Values estimated by a neural network for materials that may not exist (not calculations).

Calculations on ThV<sub>53</sub> (#221) with ML-r2SCAN yield a plasma frequency of 3.62 eV.

With ML-r2SCAN, we obtain for BaRhN (#198) a plasma frequency of 2.49 eV.

Calculations on RhGa<sub>2</sub> (#227) with ML-r2SCAN yield a plasma frequency of 4.55 eV.

With ML-r2SCAN, we obtain for Sr<sub>2</sub>Sc<sub>6</sub>Ni (#225) a plasma frequency of 1.81 eV.

Calculations on MnNiPtGa (#216) with ML-r2SCAN yield a plasma frequency of 6.72 eV.

Calculations on Tb2Mg2Al5Co8Ag4 (P4/mmm) with ML-r2SCAN yield a plasma frequency of 3.09 eV.

Calculations on In3Fe6Co10Ge8P (P4mm) with ML-r2SCAN yield a plasma frequency of 2.58 eV.

With ML-r2SCAN, we obtain for YFe<sub>2</sub>Al (#51) a plasma frequency of 3.27 eV.

Calculations on MgZnSn (#216) with ML-r2SCAN yield a plasma frequency of 3.19 eV.

With ML-r2SCAN, we obtain for SrYAuSn (#216) a plasma frequency of 2.36 eV.

With ML-r2SCAN, we obtain for BaPd3Si2 (C2/m) a plasma frequency of 3.09 eV.

With ML-r2SCAN, we obtain for Cr<sub>2</sub>PtN (#194) a plasma frequency of 3.39 eV.